Ni(111) on NaF(110) (rock salt structure); ML-r²SCAN+rVV10 with HSE06 band edges; Schottky barrier Φ_n 3.43 eV
TiSiF8 in Pnma, #62; ML-r²SCAN+rVV10; ΔE_f -3.51 eV/atom
Ca2Au5 in Ibam, (010) surface; ML-r²SCAN; surface energy 0.75 J/m^2
PbTi3O8 in P2/m, #10; ML-r²SCAN; r2SCAN-calculated ε_inf 6.61
Mg2HgSe2 in P3c1; ML-r²SCAN+rVV10; effective mass of electrons 0.33 m0
cubic perovskite MgCsF3, at a temperature of 300 K; ML-r²SCAN; k_L (no isotope scattering) 4.5 W/m-K
amorphous Se77Ti13Al10 oxide; ML-HSE (remark: a learned potential made the glass); estimated band gap including tail states 4.15 eV
Ba2MgO6 in P-31m, #162, (0001) surface plane, from the bulk band edges; ML-HSE; IP 5.03 eV
FeCaF4 in C2/c, #15, neutral Ca-site vacancy, Ca-rich growth conditions; ML-r²SCAN+U; E_form 7.52 eV
Ca2GeS4 in Pnma, neutral S vacancy, S-rich; ML-r²SCAN; E_form 2.30 eV
Ti2MnCu2O8 in C2, #5; ML-r²SCAN+U (remark: without LO-TO splitting); highest optical phonon frequency at Γ 727 1/cm
V2PaGaO8 in Cmmm, #65, neutral O-site vacancy, O-rich growth conditions; ML-r²SCAN+U; E_form 4.09 eV
ReC2O3(PO4)3 in P-1; ML-HSE; estimated VBM–CBM gap 3.15 eV
LaS(100) contact on NaN3(01-12); ML-r²SCAN+rVV10 with HSE06 band edges (remark: this method failed a lab check); Schottky barrier Φ_n 0.73 eV
Sb4O2Se3S in P1, #1; ML-r²SCAN; r2SCAN-calculated ε_inf 10.2
La2Mo3Pd4 in P-3m1; ML-r²SCAN; estimated VBM–CBM gap 0.00 eV